# Surrogate-model predictions (not calculations)

VIr3 in contact with AlAs(110)
functional: ML-r2SCAN
interface energy: 1.06 J m-2

Pd in contact with ZnO(0001)
functional: ML-r2SCAN
interface energy: 1.33 J m-2

Cu2Sb in contact with ZnO(10-10)
functional: ML-r2SCAN
interface energy: 0.94 J m-2

Zn in contact with InAlP2(001)
functional: ML-r2SCAN
interface energy: 0.42 J m-2

Er5Si3 on CdZnTe2(110)
functional: ML-r2SCAN
interface energy: -0.43 J m-2

ScAs on O-terminated diamond(110)
functional: ML-r2SCAN
interface energy: -2.31 J m-2

YSb on SiGe(110)
functional: ML-r2SCAN
interface energy: 0.90 J m-2

Yb in contact with CdS(10-10)
functional: ML-r2SCAN
interface energy: -4.62 J m-2

TaPd3 in contact with Ga2AsSb(110)
functional: ML-r2SCAN
interface energy: 0.31 J m-2

ScSi in contact with F-terminated diamond(001)
functional: ML-r2SCAN
interface energy: -2.78 J m-2

Sc in contact with GaP(110)
functional: ML-r2SCAN
interface energy: -3.11 J m-2

YRh in contact with GaAs(001)
functional: ML-r2SCAN
interface energy: -0.29 J m-2